* trigonal Ti2SeO3 (P-3m1, no. 164), (0001)-oriented surface: ML-r²SCAN surface energy σ 0.0 J/m^2
* LaPrGe3 (Cmcm), (101) surface: ML-r²SCAN surface energy σ 0.8 J/m^2
* orthorhombic PbZnO2 (Pnma, no. 62), (102)-oriented surface: ML-r²SCAN surface energy σ 0.4 J/m^2
* hexagonal Li2AuSi3 (P63/mmc, no. 194), (10-12)-oriented surface: ML-r²SCAN surface energy σ 0.9 J/m^2